Surrogate-model predictions

Task: estimate the estimated r2SCAN+rVV10 result for Pd(001) in contact with LiCl(001) (remark: this method failed a lab check: a work of adhesion's change between two substrates).
Answer: work of separation 0.61 J/m²

Task: estimate the estimated r2SCAN+rVV10 result for Pnma ZrPtGe(001) on a F-43m CdSe(110) substrate (remark: this method failed a lab check: work of separation).
Answer: work of separation 1.33 J/m²

Q: What does estimated r2SCAN+rVV10 give for Fm-3m Rh(100) on a Pm-3n V3Sb(100) substrate?
A: The work of separation is 5.22 J/m².

Q: What does estimated r2SCAN+rVV10 give for Cmcm BaPd(010) on a Cmcm CaPtO3(001) substrate (remark: this method failed a lab check: work of separation)?
A: The work of separation is 2.11 J/m².

Task: estimate the estimated r2SCAN+rVV10 result for P2_1/m Ir4Si5(100) on a Pnma CuSbS2(001) substrate (remark: this method failed a lab check: work of separation).
Answer: work of separation 1.5 J/m²

Q: What does estimated r2SCAN+rVV10 give for R-3m MoB2(10-14) on Fddd RuAl2(001) (remark: this method failed a lab check: work of separation)?
A: The work of separation is 3.12 J/m².

Task: estimate the estimated r2SCAN+rVV10 result for Fm-3m Pd(111) on Fddd TiGe2(111).
Answer: work of separation 3.5 J/m²

Task: estimate the estimated r2SCAN+rVV10 result for Ti(0001) in contact with B-ended MgB2(0001) (remark: this method has passed no lab check, and failed one on pairs that react).
Answer: work of separation 8.05 J/m²

Q: What does estimated r2SCAN+rVV10 give for P6/mmm YSi2(11-20) on a Fm-3m CdF2(110) substrate (remark: this method failed a lab check: work of separation)?
A: The work of separation is 1.32 J/m².

Task: estimate the estimated r2SCAN+rVV10 result for P4mm BaTiO3(210) on a Fm-3m Li2Se(110) substrate.
Answer: work of separation 0.9 J/m²

Task: estimate the estimated r2SCAN+rVV10 result for P63/mmc Cr2AlC(0001) on P4/mbm Nb3B2(110).
Answer: work of separation 5.24 J/m²

Task: estimate the estimated r2SCAN+rVV10 result for Pnma LaGaO3(110) on a P4_2/mnm TiO2(101) substrate.
Answer: work of separation 1.55 J/m²

Task: estimate the estimated r2SCAN+rVV10 result for Fd-3m LaRh2(111) on a P4/mmm FePt(100) substrate.
Answer: work of separation 3.12 J/m²

Q: What does estimated r2SCAN+rVV10 give for P4/mmm CoPt(100) on a P6_3mc GaN(11-20) substrate (remark: this method failed a lab check: work of separation)?
A: The work of separation is 2.38 J/m².

Q: What does estimated r2SCAN+rVV10 give for Pmmn Cu3Al(021) on a Pnma SrCaSn(001) substrate (remark: this method failed a lab check: work of separation)?
A: The work of separation is 1.73 J/m².

Task: estimate the estimated r2SCAN+rVV10 result for Pm-3m Pd3Sn(111) on a P6_3mc BeO(0001)B substrate (remark: this method failed a lab check: work of separation).
Answer: work of separation 1.33 J/m²

Task: estimate the estimated r2SCAN+rVV10 result for R-3m PtCoO2(0001) on a Fm-3m InTe(111) substrate.
Answer: work of separation 3.06 J/m²

Task: estimate the estimated r2SCAN+rVV10 result for I23 Bi12SiO20(110) on a Pa-3 MgTe2(110) substrate.
Answer: work of separation 0.76 J/m²

Task: estimate the estimated r2SCAN+rVV10 result for R-3m NaInSe2(01-12) on a Pmn2_1 Cu2HgSiS4(010) substrate.
Answer: work of separation 0.27 J/m²

Q: What does estimated r2SCAN+rVV10 give for C2/m Nb2Se(001) on a P6_3/mmc Co(0001) substrate?
A: The work of separation is 2.09 J/m².

Task: estimate the estimated r2SCAN+rVV10 result for P2_1/c Pd7Se2(001) on a Fm-3m YN(100) substrate (remark: this method failed a lab check: work of separation).
Answer: work of separation 1.83 J/m²

Task: estimate the estimated r2SCAN+rVV10 result for Fm-3m ThO2(111) on a C2/m Y2Si2O7(110) substrate.
Answer: work of separation 1.39 J/m²

Q: What does estimated r2SCAN+rVV10 give for Fm-3m NaH(100) on a F-43m Li2AgSb(100) substrate?
A: The work of separation is 0.74 J/m².

Task: estimate the estimated r2SCAN+rVV10 result for P-6m2 MoP(10-10) on a Fd-3m Si(111) substrate (remark: this method failed a lab check: work of separation).
Answer: work of separation 2.35 J/m²